Estimates, from a fitted model

compound | ML-estimated band gap energy [eV]
NiH8SO8 | 4.97
Br5 I1 Ti1 | 1.59
Ag9 P4 Rb3 Se16 | 1.98
Ag1 Li1 Se4 | 1.43
As1 B1 S4 | 2.67
Rb2Mo3Se3S16 | 1.70
RbIn<sub>0.9</sub>Ga<sub>0.1</sub>S<sub>2</sub> | 3.14
As2 Ga1 Ho1 O8 | 4.76
Bi2 Se4 Zn1 | 0.79
Mg1 O6 P2 | 8.50
RbGeCl<sub>2.8</sub>Br<sub>0.2</sub> | 3.56
Hg1 S3 Sn1 | 1.82
As2 Rb2 Se6 Sn1 | 1.47
CsZrCuO3 | 3.00
Gd2 O10 Sr1 Ti3 | 3.43
K1 S3 Sb1 Zn1 | 2.30